Sn5As4S [I4/mmm]
functional: ML-DFT-r2SCAN
stiffness matrix element C44: 23 GPa

In2Al [P-3m1]
functional: ML-DFT-r2SCAN
stiffness matrix element C44: 13 GPa

Cs8KYZr3As8 [C2]
functional: ML-DFT-r2SCAN
stiffness matrix element C44: 6 GPa

CdTl₄As₄Se [R3m, no. 160]
functional: ML-r2SCAN+rVV10
stiffness matrix element C44: 15 GPa

SrIn₂Sn [P2₁/m, no. 11]
functional: ML-DFT-r2SCAN
stiffness matrix element C44: 21 GPa

La₃Co [Cmcm, no. 63]
functional: ML-DFT-r2SCAN
stiffness matrix element C44: 10 GPa

Mg₁₂Ga₂GeP [Fmm2, no. 42]
functional: ML-DFT-r2SCAN
stiffness matrix element C44: 23 GPa

SrCu₂Al [C2/m, no. 12]
functional: ML-DFT-r2SCAN
stiffness matrix element C44: 24 GPa

ErSnGa [P6̄2m, no. 189]
functional: ML-DFT-r2SCAN
stiffness matrix element C44: 38 GPa

MnRuSi [P6̄2m, no. 189]
functional: ML-DFT-r2SCAN
stiffness matrix element C44: 116 GPa

Y2SnRh3Ni4 [P-4m2]
functional: ML-DFT-r2SCAN
stiffness matrix element C44: 52 GPa

PtCu₄ [I4/m, no. 87]
functional: ML-DFT-r2SCAN
stiffness matrix element C44: 95 GPa